Surrogate-model predictions for known or invented materials:

Formula	Space group	Case	Theory	Remark	Result
Y2BeSi2	P4/mbm	-	ML-DFT-r2SCAN	-	unscreened plasma energy of free electrons 2.97 eV
ordered In0.25Al0.75As	P-43m	Sm on the In site, in the growth that favours it most	ML-r2SCAN with HSE06 band edges	further charges may be stable	formation energy with Fermi level at valence band top (charge +2) 3.03 eV
Au$_{6}$LaPd$_{6}$	Immm, no. 71	-	ML-DFT-r2SCAN	-	rms Fermi velocity 5.47 ×10⁵ m/s
InSbSe$_{3}$	R3m, no. 160	-	ML-r2SCAN+rVV10	-	cohesive energy 3.17 eV/atom